Surrogate-model predictions

When the hexagonal Hf5Ge3(0001)/tetragonal NbP(101) interface is calculated with ML-r2SCAN+rVV10, the work per unit area to separate the interface into two free surfaces is 3.57 J m-2. When Ba(110) on V-terminated A15-structured V3Si(111) is calculated with ML-r2SCAN+rVV10 (remark: this method has passed no lab check, and failed one on pairs that react), the reversible work per unit area to separate the interface into two free surfaces is 1.75 J m-2. When the trigonal Ti6O(0001)/tetragonal Ba2TiSi2O8(100) interface is calculated with ML-r2SCAN+rVV10 (remark: this method failed a lab check: work of separation), the work per unit area to separate the interface into two free surfaces is 1.91 J m-2. When P213 RhSi(100) on Pm-3m YZn(100) is calculated with ML-r2SCAN+rVV10, the work per unit area to separate the interface into two free surfaces is 3.2 J m-2. We ran ML-r2SCAN+rVV10 on the rhombohedral LaAlO3(11-20)/cubic CdF2(110) interface and found that its work per unit area to separate the interface into two free surfaces is 1.82 J m-2. We ran ML-r2SCAN+rVV10 on the cubic RuAl(110)/orthorhombic CsS(011) interface (remark: this method failed a lab check: work of separation) and found that its work per unit area to separate the interface into two free surfaces is 1.25 J m-2. When the face-centered cubic Al(110)/body-centered cubic Ta(111) interface is calculated with ML-r2SCAN+rVV10, the work per unit area to separate the interface into two free surfaces is 4.54 J m-2. We ran ML-r2SCAN+rVV10 on I-42m V3S(110) on C2/m Nb6C5(110) and found that its work per unit area to separate the interface into two free surfaces is 3.75 J m-2. We ran ML-r2SCAN+rVV10 on the cubic ScSb(100)/rhombohedral KLaTe2(10-14) interface (remark: this method failed a lab check: work of separation) and found that its work per unit area to separate the interface into two free surfaces is 0.51 J m-2. We ran ML-r2SCAN+rVV10 on Ce(001) on Si-terminated A15-structured Mo3Si(110) (remark: this method has passed no lab check, and failed one on pairs that react) and found that its reversible work per unit area to separate the interface into two free surfaces is 3.16 J m-2. We ran ML-r2SCAN+rVV10 on Pm-3m TiIr3(111) on P42/mnm MoO2(100) and found that its work per unit area to separate the interface into two free surfaces is 2.72 J m-2. We ran ML-r2SCAN+rVV10 on the hexagonal YGa2(0001)/cubic La(111) interface and found that its work per unit area to separate the interface into two free surfaces is 2.47 J m-2.